Machine-learning estimates, not calculations

When Cu₃Au(100) covered by CaAg(001) is calculated with surrogate r2SCAN+rVV10, the work of separation (WoS) is 2.28 J m-2. We ran surrogate r2SCAN+rVV10 on P63/mmc ScTe(10-10) on Fd-3m Ge(111) (remark: this method failed a lab check: work of separation) and found that its work of separation (WoS) is 1.02 J m-2. When the Ca(001)–Nb-terminated NbB₂(0001) interface is calculated with surrogate r2SCAN+rVV10 (remark: this method has passed no lab check, and failed one on pairs that react), the interfacial cleavage energy is 2.03 J m-2. When Ru₅Si₃(110) covered by TiW(111) [bcc (111)] is calculated with surrogate r2SCAN+rVV10, the work of separation (WoS) is 5.29 J m-2. When Immm LiC(011) on Fm-3m NaI(100) is calculated with surrogate r2SCAN+rVV10, the work of separation (WoS) is 0.27 J m-2. We ran surrogate r2SCAN+rVV10 on cubic C(111) covered by InI(001) and found that its work of separation (WoS) is 1.3 J m-2. When Im-3m Ta(110) on Pm-3m NbRh3(100) is calculated with surrogate r2SCAN+rVV10, the work of separation (WoS) is 5.99 J m-2. We ran surrogate r2SCAN+rVV10 on Nb₂B₃(010) covered by WC(10-10) and found that its work of separation (WoS) is 5.07 J m-2. We ran surrogate r2SCAN+rVV10 on CoAl(110) on MgGa2O4(001) (spinel structure) (remark: this method failed a lab check: a work of adhesion's change between two substrates) and found that its interfacial cleavage energy is 0.94 J m-2. When I4/mcm Ta2Ni(110) on Pnnm RuP2(101) is calculated with surrogate r2SCAN+rVV10 (remark: this method failed a lab check: work of separation), the work of separation (WoS) is 4.62 J m-2. We ran surrogate r2SCAN+rVV10 on AlF₃(10-14) covered by MgSb₂O₆(001) and found that its work of separation (WoS) is 1.52 J m-2. When RbCl(110) covered by FePt(100) is calculated with surrogate r2SCAN+rVV10 (remark: this method failed a lab check: work of separation), the work of separation (WoS) is 0.67 J m-2. When Fm-3m Al(100) on Fdd2 Y3Ge5(010) is calculated with surrogate r2SCAN+rVV10, the work of separation (WoS) is 1.67 J m-2. We ran surrogate r2SCAN+rVV10 on P6/mmm TiB2(0001) on Fm-3m Co(100) and found that its work of separation (WoS) is 5.6 J m-2. When CuAu(001) covered by Mo(100) is calculated with surrogate r2SCAN+rVV10, the work of separation (WoS) is 4.27 J m-2. When PdCoO₂(01-12) covered by Bi(01-12) is calculated with surrogate r2SCAN+rVV10, the work of separation (WoS) is 1.01 J m-2. When the Y(0001)–Mo₅Si₃(101) interface is calculated with surrogate r2SCAN+rVV10 (remark: this method has passed no lab check, and failed one on pairs that react), the interfacial cleavage energy is 3.55 J m-2. When Cu₃Al(001) covered by Ru₄Si₃(001) is calculated with surrogate r2SCAN+rVV10, the work of separation (WoS) is 4.07 J m-2. We ran surrogate r2SCAN+rVV10 on YPtSb(110) covered by Dy(0001) (remark: this method failed a lab check: work of separation) and found that its work of separation (WoS) is 2.46 J m-2. When t-ZrO₂(001) covered by NaAlF₄(010) is calculated with surrogate r2SCAN+rVV10, the work of separation (WoS) is 0.68 J m-2. We ran surrogate r2SCAN+rVV10 on InGaO₃(0001) covered by InVO₄(010) and found that its work of separation (WoS) is 1.79 J m-2. When SnSb₂Te₄(0001) covered by MgS(100) is calculated with surrogate r2SCAN+rVV10, the work of separation (WoS) is 0.31 J m-2. When cubic TaN(100) covered by TiRe(100) is calculated with surrogate r2SCAN+rVV10, the work of separation (WoS) is 7 J m-2. When R-3m Bi(01-12) on R-3m KNdTe2(10-14) is calculated with surrogate r2SCAN+rVV10 (remark: this method failed a lab check: work of separation), the work of separation (WoS) is 0.47 J m-2.